(100)-oriented monoclinic Zr₄N surface in P2/m; ML-r²SCAN; WF: 3.63 eV